A machine-learned model estimated all of the following values to approximate the stated functional; they are not calculations or measurements. Some random noise has been added.

The table lists the ML-predicted HSE06 defect binding energy (pair and separate parts all uncharged, positive means bound) for a pair of adjacent defects in SiGe, ordered as zinc blende (the real alloy is random) comprising the Nb-on-Si substitution and a single B interstitial as 1.7 eV.
Method: ML-predicted r2SCAN+rVV10; property: relaxed separation work (lower of the values for leaving the impurity on the film or on the substrate); structure: Zn(0001) bonded to Ti-ended Ti5Si3(10-11) (Mn5Si3 structure) with H at a coverage of 0.14 ML in between (remark: this method has passed no lab check, and failed one on pairs that react); value: about 2.2 J/m².
The interface segregation energy (referenced to the dopant inside the semiconductor, negative if the best interface site attracts it) for Sn on the Si sublattice at the boundary between Si(110) and a film of TiB (relaxed from COD 9008946) (remark: an idealized interface), according to ML-predicted r2SCAN, is -0.3 eV.
The short answer is that the ML-predicted r2SCAN+rVV10 interfacial work of separation (both surfaces relaxed, impurity retained by the one that binds it more strongly) for Na(110) in contact with TaB(111) (CrB structure) across an interface containing 4.9 atoms of Ti per square nanometre (remark: this method has passed no lab check, and failed one on pairs that react) is about 1.3 J/m².
ML-predicted r2SCAN segregation energy (final minus initial energy as the dopant leaves the semiconductor interior for the best interface site) for the Zn interstitial at the junction of amorphous Nb2O5 and Si(001) (remark: an idealized interface; a learned potential made the glass): -1.24 eV.
For bulk 2H-MoS2 with substitutional H on the S site sitting right next to substitutional P on the S site (remark: all defects neutral), the defect-pair binding energy expected from ML-predicted HSE06 is 1.0 eV.
We report the ML-predicted r2SCAN energy of segregation (dopant at the optimal interface site minus dopant in the semiconductor) for PdGa (relaxed from COD 8103055) on Si(001) with the Co interstitial at the interface (remark: an idealized interface) as -1.9 eV.
For Si on the Cu sublattice directly beside Pd substituting for Cu in cuprite Cu2O (remark: all defects neutral), the pair binding energy at the ML-predicted HSE06 level of theory is 2.2 eV.
As for a single Sc interstitial trapped by a dopant-vacancy complex of composition In3V in Si (Fd-3m), the sequential binding energy (energy with which the preformed neutral cluster holds one further neutral interstitial) with ML-predicted HSE06 comes out at about 1.8 eV.
